| compound | method | remark | barrier height for holes going from the first layer to the second layer [eV] |
|---|---|---|---|
| PbZr$_{x}$Sn$_{1-x}$O$_{3}$ (x = 0.25)/KTa$_{x}$Sb$_{1-x}$O$_{3}$ (x = 0.5) heterostructure, (001) orientation, at the in-plane lattice constant of Ba$_{0.5}$Sr$_{0.5}$HfO$_{3}$ | an ML model of a dielectric-dependent hybrid + SOC | this method failed a lab check | 0.74 |
| β-Al1.25In0.5Ga0.25O3/β-Al0.75In0.25GaO3 on β-Al0.5In0.25Ga1.25O3(001) | an ML model of a dielectric-dependent hybrid + SOC | this method failed a lab check | -0.10 |